Approximate values from a learned model (not calculations)

ML-DD-r2SCANH run on RbAsF₆ (space group R3̄) finished: minimum direct energy gap less the fundamental gap with the dielectric-dependent hybrid DD-r²SCANH = 0.021 eV
ML-DD-r2SCANH with spin-orbit coupling run on Cu2MgSnS4 (space group Pmn21) finished: minimum direct energy gap less the fundamental gap with the dielectric-dependent hybrid DD-r²SCANH = 0.000 eV
ML-DD-r2SCANH with spin-orbit coupling run on InNb₂Ta₂SbO₁₄ (space group R3) finished: minimum direct energy gap less the fundamental gap with the dielectric-dependent hybrid DD-r²SCANH = 0.052 eV
ML-DD-r2SCANH with spin-orbit coupling run on strontium cobalt rhodium oxide (SrCoRhO₄) (space group P4₁22) finished: minimum direct energy gap less the fundamental gap with the dielectric-dependent hybrid DD-r²SCANH = 0.030 eV
ML-DD-r2SCANH with spin-orbit coupling run on Ba8AlIn8Ga7Te32 (space group P4/nbm) finished: minimum direct energy gap less the fundamental gap with the dielectric-dependent hybrid DD-r²SCANH = 0.018 eV
ML-DD-r2SCANH run on Sc₄SiGeO₁₀ (space group C2/c) finished: minimum direct energy gap less the fundamental gap with the dielectric-dependent hybrid DD-r²SCANH = 0.031 eV
ML-DD-r2SCANH with spin-orbit coupling run on Li2HfO3 (space group C2/m) finished: minimum direct energy gap less the fundamental gap with the dielectric-dependent hybrid DD-r²SCANH = 0.054 eV
ML-DD-r2SCANH with spin-orbit coupling run on Ba₂Ge₈PtSe₁₁S (space group P1̄) finished: minimum direct energy gap less the fundamental gap with the dielectric-dependent hybrid DD-r²SCANH = 0.072 eV
ML-DD-r2SCANH with spin-orbit coupling run on Cr₂Zn₂Mn₃Ta₄O₂₀ (space group I4/mmm) finished: minimum direct energy gap less the fundamental gap with the dielectric-dependent hybrid DD-r²SCANH = 0.075 eV
ML-DD-r2SCANH with spin-orbit coupling run on Nb2VBi3O12 (space group C2221) finished: minimum direct energy gap less the fundamental gap with the dielectric-dependent hybrid DD-r²SCANH = 0.065 eV
ML-DD-r2SCANH with spin-orbit coupling run on Ga4Bi2Te3S3 (space group Cm) finished: minimum direct energy gap less the fundamental gap with the dielectric-dependent hybrid DD-r²SCANH = 0.088 eV
ML-DD-r2SCANH with spin-orbit coupling run on Na₃B₇O₁₂ (space group F4̄3c) finished: minimum direct energy gap less the fundamental gap with the dielectric-dependent hybrid DD-r²SCANH = 0.018 eV
ML-DD-r2SCANH with spin-orbit coupling run on lanthanum aluminum antimonide (LaAlSb₂) (space group P4̄m2) finished: minimum direct energy gap less the fundamental gap with the dielectric-dependent hybrid DD-r²SCANH = 0.170 eV
ML-DD-r2SCANH with spin-orbit coupling run on KBiS2 (space group Cc) finished: minimum direct energy gap less the fundamental gap with the dielectric-dependent hybrid DD-r²SCANH = 0.035 eV
ML-DD-r2SCANH with spin-orbit coupling run on strontium scandium selenide (SrSc₂Se₄) (space group Pnma) finished: minimum direct energy gap less the fundamental gap with the dielectric-dependent hybrid DD-r²SCANH = 0.000 eV
ML-DD-r2SCANH with spin-orbit coupling run on AlSi₃Ag₉Te₈Au₃ (space group Pnma) finished: minimum direct energy gap less the fundamental gap with the dielectric-dependent hybrid DD-r²SCANH = 0.042 eV
ML-DD-r2SCANH with spin-orbit coupling run on TeTi₂O₆ (space group P2₁/c) finished: minimum direct energy gap less the fundamental gap with the dielectric-dependent hybrid DD-r²SCANH = 0.086 eV
ML-DD-r2SCANH with spin-orbit coupling run on Sr₉Ba₆Si₃Ge₂O₁₃ (space group Pnma) finished: minimum direct energy gap less the fundamental gap with the dielectric-dependent hybrid DD-r²SCANH = 0.021 eV
ML-DD-r2SCANH with spin-orbit coupling run on BeK₂GeTe₄ (space group P1) finished: minimum direct energy gap less the fundamental gap with the dielectric-dependent hybrid DD-r²SCANH = 0.180 eV
ML-DD-r2SCANH with spin-orbit coupling run on Na2ZnSi2S6 (space group Fdd2) finished: minimum direct energy gap less the fundamental gap with the dielectric-dependent hybrid DD-r²SCANH = 0.021 eV
ML-DD-r2SCANH with spin-orbit coupling run on strontium tantalum niobium sulfide (Sr₅TaNb₃S₁₅) (space group I2₁3) finished: minimum direct energy gap less the fundamental gap with the dielectric-dependent hybrid DD-r²SCANH = 0.018 eV
ML-DD-r2SCANH run on potassium fluoride (KF) (space group Amm2) finished: minimum direct energy gap less the fundamental gap with the dielectric-dependent hybrid DD-r²SCANH = 0.002 eV
ML-DD-r2SCANH with spin-orbit coupling run on lithium cadmium chloride (Li₂CdCl₄) (space group Imma) finished: minimum direct energy gap less the fundamental gap with the dielectric-dependent hybrid DD-r²SCANH = 0.009 eV
ML-DD-r2SCANH with spin-orbit coupling run on Sn₂O₅Se (space group Aem2) finished: minimum direct energy gap less the fundamental gap with the dielectric-dependent hybrid DD-r²SCANH = 0.063 eV
ML-DD-r2SCANH with spin-orbit coupling run on La3SbS6 (space group P21/m) finished: minimum direct energy gap less the fundamental gap with the dielectric-dependent hybrid DD-r²SCANH = 0.070 eV
ML-DD-r2SCANH with spin-orbit coupling run on Ca₂Se₃O₁₀ (space group C2/c) finished: minimum direct energy gap less the fundamental gap with the dielectric-dependent hybrid DD-r²SCANH = 0.036 eV
ML-DD-r2SCANH with spin-orbit coupling run on cerium tin oxide (Ce₃SnO₈) (space group Pmmm) finished: minimum direct energy gap less the fundamental gap with the dielectric-dependent hybrid DD-r²SCANH = 0.031 eV
ML-DD-r2SCANH run on ScSF (space group Pmmn) finished: minimum direct energy gap less the fundamental gap with the dielectric-dependent hybrid DD-r²SCANH = 0.033 eV
ML-DD-r2SCANH with spin-orbit coupling run on copper bismuth selenide (CuBiSe₂) (space group Pnma) finished: minimum direct energy gap less the fundamental gap with the dielectric-dependent hybrid DD-r²SCANH = 0.078 eV
ML-DD-r2SCANH with spin-orbit coupling run on LaYSb2Se6 (space group Pmn21) finished: minimum direct energy gap less the fundamental gap with the dielectric-dependent hybrid DD-r²SCANH = 0.076 eV
ML-DD-r2SCANH with spin-orbit coupling run on titanium lead oxide (Ti₂Pb₃O₁₀) (space group Cmm2) finished: minimum direct energy gap less the fundamental gap with the dielectric-dependent hybrid DD-r²SCANH = 0.028 eV
ML-DD-r2SCANH with spin-orbit coupling run on Cu₈Cs₆Fr₂Te₄Se₃S₉ (space group C2) finished: minimum direct energy gap less the fundamental gap with the dielectric-dependent hybrid DD-r²SCANH = 0.043 eV